These notes report only estimates from a machine-learned model of what the named methods would give, not calculations or measurements. Some random noise has been added.

Note on the Cu(111)/Al-ended 211 MAX-type Nb2AlC(0001) interface with H at a dose of 9.4e14 cm^-2 (remark: not checked against measurements): separation energy per unit area (after relaxation, impurity kept on the side that minimizes the energy) with ML-predicted r2SCAN is 1.7 J/m².
Going by ML-predicted r2SCAN, the dopant segregation energy (positive if the dopant prefers the semiconductor interior to every interface site) for an interface between Ni5Ga3 and Si(111) containing the Mo_i defect (remark: an idealized interface) should be -2.0 eV.
The ML-predicted r2SCAN data give the relaxed separation energy per unit area for CuAu(101) bonded to Hf-ended HfB2(0001) (aluminium diboride structure) with 13.1 atoms of S per square nanometre in between (remark: not checked against measurements) as about 1.16 J/m2.
For BAs (F-43m) with the S-on-As substitution sitting right next to C on the As sublattice, the pair binding energy (neutral charge states, negative if unbound) expected from ML-predicted HSE06 is 2.0 eV.
The best-site segregation energy for interstitial Ta at an interface site in the VN/Si(110) stack (remark: an idealized interface), according to ML-predicted r2SCAN, is about -1.8 eV.
Checked the ML-predicted HSE06 binding energy (neutral pair relative to its separate neutral parts, positive if bound) for the Ag_Si substitutional defect and Mo substituting for Si in adjacent positions in the 3C-SiC lattice and got 1.1 eV.
Applied to P occupying one O site with substitutional B on the Be site as its nearest neighbour in wurtzite BeO, ML-predicted HSE06 gives the pair binding strength (energy by which the neutral pair lies below its separate neutral constituents) as about 5.2 eV.
Here the defect-pair binding energy for Y at a site normally held by Ge next to a single H interstitial in SiGe (F-43m) (remark: all defects neutral) is given by ML-predicted HSE06 as 2.2 eV.
For one Au atom in place of a host Te atom and C at a site normally held by Mo in adjacent positions in the monolayer MoTe2 lattice, ML-predicted HSE06 gives the pairing energy (isolated neutral defects minus neutral pair, positive if bound) as 1.38 eV.
According to ML-predicted r2SCAN, the dopant segregation energy (positive if the dopant prefers the semiconductor interior to every interface site) for substitutional Sb in the interfacial region of CaGe/Ge(001) (remark: an idealized interface) equals -2.0 eV.
For the interface segregation energy for substitutional B on the Si site where MoN meets Si(110) (remark: an idealized interface), the ML-predicted r2SCAN value is -1.02 eV.
Here the segregation energy (dopant energy at the best interface site minus that inside the semiconductor) for the Be-on-Si substitution where NbPt2 meets Si(111) (remark: an idealized interface) is given by ML-predicted r2SCAN as about -2.1 eV.
For the Si-on-Sn substitution and F substituting for O in adjacent positions in the litharge-type SnO lattice (remark: all defects neutral), we find the ML-predicted HSE06 pair binding energy to be 0.4 eV.
Q: What is the ML-predicted HSE06 sequential binding energy (energy with which the preformed neutral cluster holds one further neutral interstitial) for the Ag interstitial attached to a complex of one vacancy and one Te on adjoining lattice sites in silicon? A: 4.0 eV.
For the defect in Ge (Fd-3m) made by adding an interstitial Ta atom to a vacancy decorated with three Mg on adjacent substitutional sites, ML-predicted HSE06 gives the neutral-interstitial binding energy as about 2.6 eV.
ML-predicted HSE06 | Ge with one Se atom in place of a host Ge atom sitting right next to Ti at an interstitial site (remark: all defects neutral) | binding energy | 1.1 eV
[ML-predicted HSE06] The pair binding energy for the Br-on-N substitution paired with H at a site normally held by N at nearest-neighbour distance in wurtzite AlN (remark: all defects neutral) is 2.49 eV.
Going by ML-predicted HSE06, the incremental interstitial binding energy for the complex formed when a single Fe interstitial joins the vacancy-dopant cluster MgV in Ge (remark: all defects neutral) should be 2.1 eV.
